Properties predicted by machine learning for real and hypothetical materials (not first-principles results).

[ML-DFT (r2SCAN)] Ir2AsO5(102) (Pnma): r²SCAN ΔE_ads(F) = -0.36 eV
[ML-DFT (r2SCAN)] BaCa3Si2 (Pmc21) (remark: without LO-TO splitting): ω_max(Γ) = 257 cm⁻¹
[ML-DFT (PBEsol)] potassium scandium chromium selenide K3ScCr2Se6 (C2/m) (remark: without LO-TO splitting): ω_max(Γ) = 268 cm⁻¹
[ML-r²SCAN+rVV10 with HSE06 band edges] Pnnm CuSe2(010) on I-43d Th3P4(100) (remark: this method failed a lab check): n-type barrier height = 0.15 eV
[ML-r²SCAN+rVV10] ordered BeSe0.5S0.5 (P-4m2): hole effective mass = 0.58 m_0
[ML-DFT (r2SCAN)] Be2GeON2 (C2), (100) surface: surface energy = 2.03 J m⁻²
[ML-r²SCAN+rVV10 with HSE06 band edges] film of WTe2(001) on SiC2N4(111) (remark: this method failed a lab check): n-type barrier height = 3.66 eV
[ML-r²SCAN+rVV10] Al(001) on SrO-terminated cubic perovskite-type SrTiO3(001) (remark: this method failed a lab check): interfacial cleavage energy = 1.00 J m⁻²
[ML-DFT (r2SCAN)] copper tin oxide Cu9Sn4O8 (Imm2): bulk modulus B_0 = 73 GPa
[ML-hybrid DFT (HSE06)] amorphous Si35S13Se52 (remark: a learned potential made the glass): estimated electronic gap not counting tail states = 3.05 eV
[ML-DFT (r2SCAN)] Sc3Ni8Cu intermetallic (R3m): estimated energy band gap = 0.00 eV
[ML-DFT (r2SCAN)] Rb4SbP6H3O21 (P-1): shear modulus μ = 13.5 GPa
[ML-r²SCAN+rVV10] manganese thallium chromium selenide MnTl6CrSe8 (Pnma): formation energy per atom = -0.49 eV/atom
[ML-DFT (PBEsol)] Ti6N5O (P4/mmm): shear modulus μ = 180 GPa
[ML-r²SCAN+U] Cr5Co7Cu7Sn7O40 (P4122), at a temperature of 300 K: lattice thermal conductivity κ_pure of isotopically pure material = 7.1 W/(m·K)
[ML-r²SCAN with HSE06 band edges] Zn contact on GaN(000-1) (remark: this method failed a lab check): n-type barrier height = 1.29 eV